Values estimated by a neural network for materials that may not exist (not calculations)

Calculations on Pd₆Ir₂VMn₅ [P4/mmm, no. 123] with ML-r2SCAN yield a Debye velocity of 2.89 km s⁻¹.
With ML-r2SCAN, we obtain for C₅H₅NIAg [P1̄, no. 2] a r2SCAN band gap without spin-orbit coupling of 2.41 eV.
Calculations on the zinc selenide/Al₀.₅₆₂₅Ga₀.₄₃₇₅As₀.₁₂₅P₀.₈₇₅ interface, pseudomorphic on GaAs(110) with ML-HSE06 + spin-orbit coupling yield a predicted band gap of Al₀.₅₆₂₅Ga₀.₄₃₇₅As₀.₁₂₅P₀.₈₇₅ of 1.97 eV.
With ML-r2SCAN with HSE06 band edges, we obtain for the point defect Cd_Gd in TaGdO₄ [C2/c, no. 15] (growth conditions giving the lowest defect formation energy) (remark: further charges may be stable) a defect formation energy at the valence band maximum (q = +2) of 0.83 eV.
With ML-r2SCAN, we obtain for a (110) slab of Nb₂BeSrBa₄O₁₁ [Ama2, no. 40] a tensile surface stress τ averaged over in-plane directions of -0.02 N/m.
With ML-r2SCAN, we obtain for Bi₃ZnBa₄O₁₂ [Im3̄m, no. 229] an elastic modulus c11 of 217 GPa.
Calculations on P-3m1 MgI2(0001) on Fm-3m La(111) with ML-r2SCAN+rVV10 yield a shortest distance across the interface of 3.59 Å.
Calculations on GeSi₇ [P4̄3m, no. 215] with ML-r2SCAN yield an e⁻ polaron binding energy of 0 meV.
With ML-r2SCAN, we obtain for LaBiO₃ [R3c, no. 161] (evaluated at temperature T = 300 K) a κ-weighted median phonon speed of 1.93 km s⁻¹.
Calculations on AgPd₂W [P4/mmm, no. 123] with ML-r2SCAN yield a Poisson's ratio ν of 0.326.
With ML-r2SCAN+rVV10, we obtain for C₁₀H₁₀N₄NiW₄ [P1̄, no. 2] a predicted band-gap energy (incl. SOC) of 0.54 eV.
Calculations on ScHfGe2 [I41/amd] with ML-r2SCAN yield a DOS at the Fermi level of 0.346 per eV per atom.
With ML-r2SCAN with HSE06's shift, we obtain for amorphous Si73Al21O6 oxynitride with 14% N (remark: a learned potential made the glass; this method failed a lab check) an index of refraction at 633 nm of 1.576.
With ML-r2SCAN, we obtain for CuAgBa₂S₂F₂ [P4̄m2, no. 115] a m_n* parallel to the (001) plane of 0.34 m0.
Calculations on Sr2SnGe2 [Cmmm] with ML-r2SCAN yield a Θ_D of 250 K.
With ML-r2SCAN, we obtain for Cu₂NiSr₃ [Pnma, no. 62] an imaginary part of the dielectric constant due to interband transitions at 1.5 eV of 16.8.
Calculations on MoCaO₄ [I4₁/a, no. 88] (evaluated at temperature T = 300 K) with ML-r2SCAN yield a four-phonon share of heat-carrying phonon scattering in per cent of 7.0.
With ML-r2SCAN, we obtain for AuNbZrAl [P4mm, no. 99] a R(650 nm) of 57.1 %.
Calculations on ScYSrTe₄ [P2/m, no. 10] with ML-r2SCAN+rVV10 and r2SCAN yield an I_IR of the strongest band of 713 km/mol.
With ML-r2SCAN, we obtain for Nb₁₀TaMg₂P₅ [P3m1, no. 156] a lowest principal unscreened plasma frequency of 1.75 eV.
With ML-r2SCAN+rVV10, we obtain for scandium trialuminide (111) (Pm3̄m) on a tungsten carbide (101̄0) (P6̄m2) substrate a work function difference (ScAl₃ minus WC) of -1.14 eV.
With ML-r2SCAN+rVV10 and r2SCAN, we obtain for InScBa₂Te₅ [Cmc2₁, no. 36] a highest electromechanical coupling constant K² (thickness mode) of 0.66 %.
With ML-r2SCAN, we obtain for NaAgS [Amm2] a frequency of the highest phonon mode of 322 cm⁻¹.
Calculations on Mg3Ga7Co9Ge4C2 [P-3m1] with ML-r2SCAN yield an imaginary part of the dielectric constant due to interband transitions at 1 eV of 26.2.